ML-DFT (r2SCAN) gives Zr–Al–Nb metallic glass (51 at.% Zr, 25 at.% Al and 24 at.% Nb) (remark: a learned potential made the glass) a mass density (ρ) of 6.20 g/cm^3.
ML-r²SCAN+rVV10 gives amorphous Ta64H36 oxide (remark: a learned potential made the glass) a mass density (ρ) of 6.81 g/cm^3.
ML-r²SCAN+rVV10 predicts that a-Zr0.42Si0.31Al0.22Hf0.05Ox (remark: a learned potential made the glass) has a mass density (ρ) of 4.21 g/cm^3.
ML-r²SCAN+rVV10 gives a-Si-Ba-O-N (cation ratio Si:Ba = 87:13, N/(N+O) = 0.64) (remark: a learned potential made the glass) a mass density (ρ) of 3.29 g/cm^3.
ML-r²SCAN+rVV10 gives a-Hf-B-O-N (cation ratio Hf:B = 54:46, N/(N+O) = 0.44) (remark: a learned potential made the glass) a mass density (ρ) of 7.11 g/cm^3.
ML-r²SCAN+rVV10 predicts that a-B0.34Sc0.3Si0.19Al0.17Ox (remark: a learned potential made the glass) has a mass density (ρ) of 2.79 g/cm^3.
ML-r²SCAN+rVV10 gives a-Ge–Sb–S (18 at.% Ge, 38 at.% Sb and 44 at.% S) (remark: a learned potential made the glass) a mass density (ρ) of 4.38 g/cm^3.
ML-r²SCAN+rVV10 gives amorphous Ge63Se29Te8 (remark: a learned potential made the glass) a mass density (ρ) of 5.04 g/cm^3.
ML-DFT (r2SCAN) gives Fe–B–P metallic glass (63 at.% Fe, 29 at.% B and 8 at.% P) (remark: a learned potential made the glass) a mass density (ρ) of 6.88 g/cm^3.
ML-r²SCAN+rVV10 predicts that amorphous Sr90Al10 oxide (remark: a learned potential made the glass) has a mass density (ρ) of 4.33 g/cm^3.
ML-DFT (r2SCAN) predicts that a-Fe–B–P (60 at.% Fe, 27 at.% B and 13 at.% P) (remark: a learned potential made the glass) has a mass density (ρ) of 6.72 g/cm^3.
ML-DFT (r2SCAN) gives a-Co–B–Te (4 at.% Co, 36 at.% B and 60 at.% Te) (remark: a learned potential made the glass) a mass density (ρ) of 5.13 g/cm^3.
ML-r²SCAN+rVV10 predicts that a-Ta0.43Ti0.34Nb0.23Ox (remark: a learned potential made the glass) has a mass density (ρ) of 5.75 g/cm^3.
ML-r²SCAN+rVV10 gives a-HfScTaOx (Hf:Sc:Ta = 90:8:2) (remark: a learned potential made the glass) a mass density (ρ) of 9.14 g/cm^3.
ML-DFT (r2SCAN) gives a-Zn–Si–N (38 at.% Zn, 49 at.% Si and 13 at.% N) (remark: a learned potential made the glass) a mass density (ρ) of 4.20 g/cm^3.
ML-r²SCAN+rVV10 predicts that a-Si-Ta-O-N (cation ratio Si:Ta = 92:8, N/(N+O) = 0.37) (remark: a learned potential made the glass) has a mass density (ρ) of 3.18 g/cm^3.